To the reader: each result here is what a machine-learned model estimates the named functional would give, not a calculation or measurement. Some random noise has been added.

Property: best-site segregation energy; system: a single Cr interstitial at the Lu/Si(111) interface (remark: an idealized interface); estimated r2SCAN value: -2.4 eV.
In the case of Be occupying one Si site sitting between the Ti2Ga3 film and the Si(111) surface (remark: an idealized interface), the interface segregation energy from estimated r2SCAN is -1.9 eV.
The estimated r2SCAN functional places the segregation energy (dopant energy at the best interface site minus that inside the semiconductor) for Te on a host lattice site at the plane of contact between PtSn4 (relaxed from COD 1522862) and Si(110) (remark: an idealized interface) at -2.1 eV.
For an interface between Hf2Si (CuAl2 type) and Ge(001) containing interstitial vanadium (remark: an idealized interface), we find the estimated r2SCAN interface segregation energy (referenced to the dopant inside the semiconductor, negative if the best interface site attracts it) to be -3.0 eV.
For the Cu interstitial at the interface that Si(001) forms with Re2P (remark: an idealized interface), estimated r2SCAN gives the bulk-to-interface transfer energy (dopant energy at the best interface site minus that in the semiconductor) as -2.0 eV.
The interface segregation energy for the Mo_i defect at the interface of Si(001) with an overlayer of Cu3Se2 (relaxed from COD 9009856) (remark: an idealized interface), according to estimated r2SCAN, is -1.4 eV.
For the interfacial dopant segregation energy for an extra Na atom between lattice sites at the plane of contact between PtGe (MnP type) and Si(111) (remark: an idealized interface), the estimated r2SCAN value is about -1.81 eV.
Estimated r2SCAN | the Ag interstitial at the interface of Si(111) with an overlayer of PtGe (remark: an idealized interface) | interfacial segregation energy (energy at the preferred interface site, taking the semiconductor interior as zero) | -1.42 eV
